Surrogate-model predictions

{"compound": "wurtzite GaN", "system": "complex of interstitial F and the Cu_i defect at nearest-neighbour separation", "method": "surrogate HSE06", "complex binding energy, Cu_i(+1) + F_i(0) → Cu_i–F_i(+1) [eV]": 1.19}
{"compound": "monoclinic HfO2", "system": "Li_Hf substitutional defect immediately neighbouring Cr at an interstitial site", "method": "ML-HSE06", "stabilization energy of the pair in Li_Hf(0) + Cr_i(+3) → Li_Hf–Cr_i(+3) [eV]": 2.74}